All results below come from a machine-learned surrogate that estimates what the named method would give; none is a calculation or measurement. Some random noise has been added.

The value we adopt for the ML-r2SCAN+rVV10 work of separation of Sb(0001) on TiSi(210) (FeB structure) with S at a coverage of 1.11 ML trapped beneath the film (remark: this method has passed no lab check, and failed one on pairs that react) is 0.2 J/m².
Based on ML-r2SCAN, the work of separation (relaxed separated slabs minus the joined interface, per unit area, with the impurity on its preferred side) for a layer of Pb(111) on a substrate of Hf-ended HfB2(0001) (aluminium diboride structure) with H at a coverage of 0.57 ML sandwiched between them (remark: not checked against measurements) is estimated at 1.7 J/m².
Property: relaxed separation work; system: Ga(010) on rhombohedral trifluoride-type AlF3(10-10) with 6.7e14 atoms/cm² of B trapped beneath the film (remark: not checked against measurements); ML-r2SCAN value: 0.2 J/m².
System: the Pb(111)/Nb-ended aluminium diboride-type NbB2(0001) interface with 4.0 S atoms per square nanometre (remark: not checked against measurements); functional: ML-r2SCAN; relaxed separation work (lower of the values for leaving the impurity on the film or on the substrate): 1.1 J/m2.
Note that the ML-r2SCAN+rVV10 relaxed adhesion energy (work per area to split the interface, minimized over which surface keeps the impurity) for the Al(111)/Zr-ended aluminium diboride-type ZrB2(0001) interface with Mg impurities at 6.6e14 cm⁻² (remark: this method has passed no lab check, and failed one on pairs that react) is 2.63 J/m2.
ML-r2SCAN relaxed work of separation (impurity left on the energetically preferred surface) for In(101) on Nb-ended Nb2AlC(0001) (211 MAX structure) with 5.3e14 atoms/cm² of B between them (remark: not checked against measurements): 2.6 J/m².
